In$_{0.75}$Ga$_{0.25}$As$_{0.4375}$P$_{0.5625}$/GaAsSb (Sb content 50%) interface on InP(001)
functional: ML-HSE06 + spin-orbit coupling
remark: this method failed a lab check
E$_{c}$(GaAs$_{0.5}$Sb$_{0.5}$) - E$_{c}$(In$_{0.75}$Ga$_{0.25}$As$_{0.4375}$P$_{0.5625}$): 0.31 eV

In$_{0.25}$Al$_{0.5625}$Ga$_{0.1875}$As$_{0.5}$Sb$_{0.5}$/InGaSb (In content 37.5%) interface on InAs(001)
functional: ML-HSE06 + spin-orbit coupling
remark: this method failed a lab check
E$_{c}$(In$_{0.375}$Ga$_{0.625}$Sb) - E$_{c}$(In$_{0.25}$Al$_{0.5625}$Ga$_{0.1875}$As$_{0.5}$Sb$_{0.5}$): -0.17 eV

GaAsSb (Sb content 62.5%)/In$_{0.0625}$Al$_{0.8125}$Ga$_{0.125}$As interface on InP(001)
functional: ML-HSE06 + spin-orbit coupling
remark: this method failed a lab check
E$_{c}$(In$_{0.0625}$Al$_{0.8125}$Ga$_{0.125}$As) - E$_{c}$(GaAs$_{0.375}$Sb$_{0.625}$): 0.14 eV

In$_{0.125}$Ga$_{0.875}$As$_{0.25}$Sb$_{0.75}$/InAs interface on GaAs(001)
functional: ML-HSE06 + spin-orbit coupling
remark: this method failed a lab check
E$_{c}$(InAs) - E$_{c}$(In$_{0.125}$Ga$_{0.875}$As$_{0.25}$Sb$_{0.75}$): -0.68 eV

Zn0.125Cd0.875Se0.625Te0.375/Hg0.625Zn0.375Te on CdTe(001)
functional: ML-HSE06 + spin-orbit coupling
remark: this method failed a lab check
E$_{c}$(Hg$_{0.625}$Zn$_{0.375}$Te) - E$_{c}$(Zn$_{0.125}$Cd$_{0.875}$Se$_{0.625}$Te$_{0.375}$): -0.22 eV

In$_{0.1875}$Al$_{0.25}$Ga$_{0.5625}$As/InAlP (In content 31.25%) interface on GaAs$_{0.5}$P$_{0.5}$(110)
functional: ML-HSE06 + spin-orbit coupling
remark: this method failed a lab check
E$_{c}$(In$_{0.3125}$Al$_{0.6875}$P) - E$_{c}$(In$_{0.1875}$Al$_{0.25}$Ga$_{0.5625}$As): -0.14 eV

InGaAs (In content 12.5%)/In$_{0.3125}$Ga$_{0.6875}$As$_{0.9375}$P$_{0.0625}$ interface on GaAs(001)
functional: ML-HSE06 + spin-orbit coupling
remark: this method failed a lab check
E$_{c}$(In$_{0.3125}$Ga$_{0.6875}$As$_{0.9375}$P$_{0.0625}$) - E$_{c}$(In$_{0.125}$Ga$_{0.875}$As): -0.11 eV

GaAs0.0625Sb0.9375/AlP on InAs(001)
functional: ML-HSE06 + spin-orbit coupling
remark: this method failed a lab check
E$_{c}$(AlP) - E$_{c}$(GaAs$_{0.0625}$Sb$_{0.9375}$): -0.44 eV

AlP/In$_{0.5}$Al$_{0.3125}$Ga$_{0.1875}$P interface on In$_{0.3125}$Ga$_{0.6875}$As(110)
functional: ML-HSE06 + spin-orbit coupling
remark: this method failed a lab check
E$_{c}$(In$_{0.5}$Al$_{0.3125}$Ga$_{0.1875}$P) - E$_{c}$(AlP): 0.35 eV

In$_{0.3125}$Ga$_{0.6875}$As$_{0.75}$Sb$_{0.25}$/In$_{0.375}$Al$_{0.625}$As$_{0.8125}$P$_{0.1875}$ interface on InP(001)
functional: ML-HSE06 + spin-orbit coupling
remark: this method failed a lab check
E$_{c}$(In$_{0.375}$Al$_{0.625}$As$_{0.8125}$P$_{0.1875}$) - E$_{c}$(In$_{0.3125}$Ga$_{0.6875}$As$_{0.75}$Sb$_{0.25}$): 0.63 eV

HgZnS (Hg content 50%)/Si$_{0.25}$Ge$_{0.6875}$Sn$_{0.0625}$ interface on Si$_{0.5}$Ge$_{0.5}$(001)
functional: ML-HSE06 + spin-orbit coupling
remark: this method failed a lab check
E$_{c}$(Si$_{0.25}$Ge$_{0.6875}$Sn$_{0.0625}$) - E$_{c}$(Hg$_{0.5}$Zn$_{0.5}$S): 0.69 eV

Al$_{0.9375}$Ga$_{0.0625}$As$_{0.625}$P$_{0.375}$/ZnSeTe (Te content 31.25%) interface on InP(001)
functional: ML-HSE06 + spin-orbit coupling
remark: this method failed a lab check
E$_{c}$(ZnSe$_{0.6875}$Te$_{0.3125}$) - E$_{c}$(Al$_{0.9375}$Ga$_{0.0625}$As$_{0.625}$P$_{0.375}$): 0.15 eV

Hg0.625Mg0.375Te/Hg0.6875Cd0.3125Te on MgTe(001)
functional: ML-HSE06 + spin-orbit coupling
remark: this method failed a lab check
E$_{c}$(Hg$_{0.6875}$Cd$_{0.3125}$Te) - E$_{c}$(Hg$_{0.625}$Mg$_{0.375}$Te): -0.41 eV

InGaP (In content 50%)/AlGaAs (Al content 81.25%) interface on GaAs(001)
functional: ML-HSE06 + spin-orbit coupling
remark: this method failed a lab check
E$_{c}$(Al$_{0.8125}$Ga$_{0.1875}$As) - E$_{c}$(In$_{0.5}$Ga$_{0.5}$P): 0.05 eV

In$_{0.625}$Al$_{0.3125}$Ga$_{0.0625}$P/GaAs$_{0.75}$P$_{0.125}$Sb$_{0.125}$ interface on GaAs(001)
functional: ML-HSE06 + spin-orbit coupling
remark: this method failed a lab check
E$_{c}$(GaAs$_{0.75}$P$_{0.125}$Sb$_{0.125}$) - E$_{c}$(In$_{0.625}$Al$_{0.3125}$Ga$_{0.0625}$P): -0.24 eV

InAs/CdMgSe (Cd content 81.25%) interface on CdTe(001)
functional: ML-HSE06 + spin-orbit coupling
remark: this method failed a lab check
E$_{c}$(Cd$_{0.8125}$Mg$_{0.1875}$Se) - E$_{c}$(InAs): 0.65 eV

InAlSb (In content 50%)/In$_{0.5}$Al$_{0.5}$As$_{0.25}$Sb$_{0.75}$ interface on InSb(110)
functional: ML-HSE06 + spin-orbit coupling
remark: this method failed a lab check
E$_{c}$(In$_{0.5}$Al$_{0.5}$As$_{0.25}$Sb$_{0.75}$) - E$_{c}$(In$_{0.5}$Al$_{0.5}$Sb): -0.35 eV

In0.25Al0.75As0.4375P0.5625/In0.1875Ga0.8125P on In0.019Ga0.981As(110)
functional: ML-HSE06 + spin-orbit coupling
remark: this method failed a lab check
E$_{c}$(In$_{0.1875}$Ga$_{0.8125}$P) - E$_{c}$(In$_{0.25}$Al$_{0.75}$As$_{0.4375}$P$_{0.5625}$): 0.09 eV

In$_{0.75}$Ga$_{0.25}$As$_{0.8125}$P$_{0.1875}$/InAlAs (In content 75%) interface on InP(001)
functional: ML-HSE06 + spin-orbit coupling
remark: this method failed a lab check
E$_{c}$(In$_{0.75}$Al$_{0.25}$As) - E$_{c}$(In$_{0.75}$Ga$_{0.25}$As$_{0.8125}$P$_{0.1875}$): 0.21 eV

Cd0.6875Mg0.3125Se/Zn0.8125Mg0.1875Te on GaSb(110)
functional: ML-HSE06 + spin-orbit coupling
remark: this method failed a lab check
E$_{c}$(Zn$_{0.8125}$Mg$_{0.1875}$Te) - E$_{c}$(Cd$_{0.6875}$Mg$_{0.3125}$Se): 1.14 eV

InGaAs (In content 75%)/In$_{0.4375}$Al$_{0.5625}$As$_{0.25}$P$_{0.75}$ interface on In$_{0.75}$Ga$_{0.25}$As(001)
functional: ML-HSE06 + spin-orbit coupling
remark: this method failed a lab check
E$_{c}$(In$_{0.4375}$Al$_{0.5625}$As$_{0.25}$P$_{0.75}$) - E$_{c}$(In$_{0.75}$Ga$_{0.25}$As): 0.80 eV

ZnMgSe (Zn content 43.75%)/In$_{0.8125}$Ga$_{0.1875}$As$_{0.3125}$P$_{0.6875}$ interface on GaAs(001)
functional: ML-HSE06 + spin-orbit coupling
remark: this method failed a lab check
E$_{c}$(In$_{0.8125}$Ga$_{0.1875}$As$_{0.3125}$P$_{0.6875}$) - E$_{c}$(Zn$_{0.4375}$Mg$_{0.5625}$Se): -0.54 eV

In$_{0.0625}$Al$_{0.4375}$Ga$_{0.5}$P/AlGaP (Al content 6.25%) interface on Al$_{0.1875}$Ga$_{0.8125}$P(001)
functional: ML-HSE06 + spin-orbit coupling
remark: this method failed a lab check
E$_{c}$(Al$_{0.0625}$Ga$_{0.9375}$P) - E$_{c}$(In$_{0.0625}$Al$_{0.4375}$Ga$_{0.5}$P): 0.24 eV

AlSb/In0.1875Al0.8125As on GaSb(001)
functional: ML-HSE06 + spin-orbit coupling
remark: this method failed a lab check
E$_{c}$(In$_{0.1875}$Al$_{0.8125}$As) - E$_{c}$(AlSb): -0.54 eV

InAs/In0.6875Ga0.3125As0.3125P0.6875 on GaSb(110)
functional: ML-HSE06 + spin-orbit coupling
remark: this method failed a lab check
E$_{c}$(In$_{0.6875}$Ga$_{0.3125}$As$_{0.3125}$P$_{0.6875}$) - E$_{c}$(InAs): 0.11 eV

InAlAs (In content 31.25%)/AlSb interface on InP(001)
functional: ML-HSE06 + spin-orbit coupling
remark: this method failed a lab check
E$_{c}$(AlSb) - E$_{c}$(In$_{0.3125}$Al$_{0.6875}$As): 0.12 eV

Zn0.3125Cd0.6875Se/InAs0.25P0.75 on GaSb(001)
functional: ML-HSE06 + spin-orbit coupling
remark: this method failed a lab check
E$_{c}$(InAs$_{0.25}$P$_{0.75}$) - E$_{c}$(Zn$_{0.3125}$Cd$_{0.6875}$Se): -0.09 eV

InAsP (P content 56.25%)/Al$_{0.0625}$Ga$_{0.9375}$As$_{0.5625}$Sb$_{0.4375}$ interface on InP(001)
functional: ML-HSE06 + spin-orbit coupling
remark: this method failed a lab check
E$_{c}$(Al$_{0.0625}$Ga$_{0.9375}$As$_{0.5625}$Sb$_{0.4375}$) - E$_{c}$(InAs$_{0.4375}$P$_{0.5625}$): 0.36 eV

Ge/Al0.75Ga0.25As0.9375Sb0.0625 on GaAs(110)
functional: ML-HSE06 + spin-orbit coupling
remark: this method failed a lab check
E$_{c}$(Al$_{0.75}$Ga$_{0.25}$As$_{0.9375}$Sb$_{0.0625}$) - E$_{c}$(Ge): 0.11 eV

In$_{0.3125}$Al$_{0.5}$Ga$_{0.1875}$As/In$_{0.1875}$Al$_{0.8125}$As$_{0.5625}$Sb$_{0.4375}$ interface on InP(001)
functional: ML-HSE06 + spin-orbit coupling
remark: this method failed a lab check
E$_{c}$(In$_{0.1875}$Al$_{0.8125}$As$_{0.5625}$Sb$_{0.4375}$) - E$_{c}$(In$_{0.3125}$Al$_{0.5}$Ga$_{0.1875}$As): 0.43 eV

In$_{0.4375}$Ga$_{0.5625}$As$_{0.25}$P$_{0.75}$/Al$_{0.875}$Ga$_{0.125}$As$_{0.6875}$Sb$_{0.3125}$ interface on InAs(001)
functional: ML-HSE06 + spin-orbit coupling
remark: this method failed a lab check
E$_{c}$(Al$_{0.875}$Ga$_{0.125}$As$_{0.6875}$Sb$_{0.3125}$) - E$_{c}$(In$_{0.4375}$Ga$_{0.5625}$As$_{0.25}$P$_{0.75}$): 0.55 eV

InAlN (In content 6.25%)/InAlN (In content 25%) interface on AlN(0001)
functional: ML-HSE06 + spin-orbit coupling
remark: this method failed a lab check
E$_{c}$(In$_{0.25}$Al$_{0.75}$N) - E$_{c}$(In$_{0.0625}$Al$_{0.9375}$N): -1.03 eV